# Learned estimates of DFT results for known or invented materials

K₂Rb₄BiSb₂Au₃ in Pmm2, No. 25, temperature: 300 / ML-r2SCAN / isotope-pure κ_ph at T = 300 K, averaged over directions (BTE, r2SCAN): 0.41 W/m-K
PbTi₀.₇₅Hf₀.₂₅O₃/calcium stannate interface on a (001) KTaO₃ substrate / an ML model of a dielectric-dependent hybrid with spin–orbit coupling (remark: this method failed a lab check) / valence-band edge of PbHf₀.₂₅Ti₀.₇₅O₃ above that of CaSnO₃: 1.78 eV
MgLaFeRhO6 in P1 / ML-r2SCAN+U and HSE06 / electronic part of the relative permittivity (ε_el): 7.56
trigonal tantalum hemicarbide (0001)/trigonal praseodymium oxyselenide (011̄1) contact / ML-r2SCAN+rVV10 with HSE06 band edges (remark: this method failed a lab check; 4f levels left out) / Schottky barrier to the conduction band: 0.59 eV
monolayer PtSe2 on CoSi2(111) / ML-r2SCAN+rVV10 / work of adhesion W_adh for rigid separation: 0.71 J/m²
ruthenium (101̄1)–single-layer titanium trisulfide interface / ML-r2SCAN+rVV10 / work of adhesion W_adh for rigid separation: 4.17 J/m²
Ra₃Al₃B₃P₂O₁₇ in Cmc2₁, No. 36 / ML-r2SCAN (remark: without LO-TO splitting) / highest phonon wavenumber at q = 0 (without LO–TO splitting): 1327 cm-1
Mg₃Sb₂As₄ in R3̄, No. 148, cobalt substitutional on magnesium (Co_{Mg}) / ML-HSE06 (remark: further charges may be stable) / (0/1+) defect level above the top of the valence band: 0.01 eV
ordered Cd₀.₇₅Zn₀.₂₅Te in I4̄2m, No. 121, nickel substitutional on cadmium (Ni_{Cd}) / an ML model of the study of a defect (r2SCAN+rVV10, against HSE06's band edges) (remark: further charges may be stable) / ΔH_f of the defect at E_F = E_VBM + E_g/2 in its most favorable growth limit: 0.77 eV
LuSe₃ homobilayer / ML-r2SCAN+rVV10 (remark: this method failed a lab check) / energy per unit area required to separate the layers: 0.385 J/m²
BeGaBS₄ in I4̄, No. 82 / ML-r2SCAN / r2SCAN electronic dielectric constant: 5.57
VO₂F in P1, No. 1, at 300 kelvin / ML-r2SCAN / lattice thermal conductivity without isotope scattering: 4.0 W/m-K